Machine-learning estimates, not calculations

| Compound | Case | Functional | Remark | Charge transition level (-1/-2) below the conduction band minimum [eV] |
|---|---|---|---|---|
| wurtzite AlN | interstitial Fe paired with a N atom at an interstitial site | ML-estimated HSE06 | shallow levels aren't counted | 0.78 |